Surrogate-model predictions

formula	space group	system	method	result
SiGe	F-43m	Zr migration by the interstitial mechanism, ordered zinc-blende, charge +2	surrogate HSE06	long-range migration barrier 2.01 eV
YF3	Pnma	migration of interstitial Ni, orthorhombic, charge +1	ML-predicted r2SCAN	rate-limiting migration barrier 1.19 eV
bcc Mo	-	P_Mo–V_Mo complex	surrogate r2SCAN	kinetic barrier to long-range diffusion 1.44 eV
wurtzite AlN	-	diffusing Ar interstitials in the 0 charge state	ML-r2SCAN	kinetic barrier to long-range diffusion 0.89 eV
HfSiO4	I41/amd	Ti_int carrying total charge 0, zircon-type	ML-predicted r2SCAN	migration barrier 0.79 eV
Y2O3	Ia-3	Na migration by the vacancy mechanism, bixbyite, on Y's site, paired with a vacancy of Y, charge -5	estimated HSE06	rate-limiting migration barrier 2.39 eV
HfO2	P21/c	vacancy-mediated Y diffusion, monoclinic, on Hf's site, paired with a vacancy of Hf, charge -5	surrogate HSE06	migration enthalpy 2.75 eV
WC-type tantalum nitride	-	vacancy-mediated vanadium diffusion on the N sublattice	surrogate r2SCAN	migration barrier 4.82 eV
β-Ga2O3	-	Co_int in charge state 0	ML-predicted r2SCAN	activation energy for migration 0.09 eV
ZrO2	P42/nmc	vacancy-mediated Ge diffusion, tetragonal, on Zr's site, paired with a vacancy of Zr, charge -4	ML-estimated HSE06	energy barrier for diffusion (excluding formation) 2.79 eV
rock-salt MgO	-	interstitial Cu atoms in charge state -1	ML-predicted r2SCAN	migration barrier 0.77 eV
SiC	-	I substituting Si and migrating via a Si vacancy carrying total charge -1, 4H	ML-predicted r2SCAN	migration energy 4.81 eV